Neural-network predictions for materials that may not exist (not first-principles results):

With ML-r2SCAN, we obtain for B2GaTa2 (P-3m1) a phonon-limited resistivity at 300 K of 18.6 μΩ cm.

Calculations on Co6RhPd (Fm-3m) with ML-r2SCAN yield a phonon-limited resistivity at 300 K of 5.0 μΩ cm.

Calculations on InSi (Pm-3m) with ML-PBEsol yield a phonon-limited resistivity at 300 K of 12.1 μΩ cm.

With ML-PBEsol, we obtain for Fe3Pt (Pm-3m) a phonon-limited resistivity at 300 K of 6.6 μΩ cm.

With ML-r2SCAN, we obtain for TaB4 (tantalum tetraboride) (P4/mbm) a phonon-limited resistivity at 300 K of 19.6 μΩ cm.

Calculations on KY2Zr3N6 (P-3m1) with ML-PBEsol yield a phonon-limited resistivity at 300 K of 41.8 μΩ cm.

Calculations on Pt3ZnB (R-3m) with ML-r2SCAN yield a phonon-limited resistivity at 300 K of 32.5 μΩ cm.

With ML-PBEsol, we obtain for Cr3Bi3AsSe6 (Immm) a phonon-limited resistivity at 300 K of 67 μΩ cm.

Calculations on Al3Fe3Ge2 (P-1) with ML-r2SCAN yield a phonon-limited resistivity at 300 K of 107 μΩ cm.

With ML-PBEsol, we obtain for Ge2Se3 (P-3m1) a phonon-limited resistivity at 300 K of 56 μΩ cm.

Calculations on Hf4Ir3V (I4/mmm) with ML-PBEsol yield a phonon-limited resistivity at 300 K of 27.2 μΩ cm.

Calculations on GeNiRh2 (Fm-3m) with ML-r2SCAN yield a phonon-limited resistivity at 300 K of 17.8 μΩ cm.

With ML-r2SCAN, we obtain for C4N3Ti8 (C2/m) a phonon-limited resistivity at 300 K of 23.9 μΩ cm.

With ML-r2SCAN, we obtain for AuO2PuRb10 (C2/m) a phonon-limited resistivity at 300 K of 31.9 μΩ cm.

Calculations on CaZn2Cu2Si (Cmmm) with ML-r2SCAN yield a phonon-limited resistivity at 300 K of 12.5 μΩ cm.

Calculations on CuGe4Ni3 (Im-3m) with ML-r2SCAN yield a phonon-limited resistivity at 300 K of 23.2 μΩ cm.

Calculations on Li2PPd12Se (Pm) with ML-r2SCAN yield a phonon-limited resistivity at 300 K of 36.8 μΩ cm.

With ML-PBEsol + SOC, we obtain for MoSn2 (Fddd) a phonon-limited resistivity at 300 K of 100 μΩ cm.

With ML-r2SCAN, we obtain for AlScSn4Zn2 (Cmcm) a phonon-limited resistivity at 300 K of 33.0 μΩ cm.

Calculations on Y3AlBi2C2 (Pm-3m) with ML-r2SCAN yield a phonon-limited resistivity at 300 K of 42.8 μΩ cm.

With ML-r2SCAN, we obtain for Al3Cr2F2O3 (Pmmm) a phonon-limited resistivity at 300 K of 32.3 μΩ cm.

With ML-r2SCAN, we obtain for Sb3Ti (P63/mmc) a phonon-limited resistivity at 300 K of 58 μΩ cm.

With ML-r2SCAN, we obtain for Co59Mn20 (I-4) a phonon-limited resistivity at 300 K of 24.7 μΩ cm.

Calculations on La2Rh5Ir4 (Fmmm) with ML-r2SCAN yield a phonon-limited resistivity at 300 K of 61 μΩ cm.